triclinic CaCr2F12 in P-1, #2 by ML-r2SCAN+U+rVV10 → energy of the lowest non-ferromagnetic order relative to the ferromagnetic state 0 meV per magnetic atom
cubic Ca24Pb3RuO32 in Pm-3m, #221 by ML-r²SCAN → energy of the lowest non-ferromagnetic order relative to the ferromagnetic state -1 meV per magnetic atom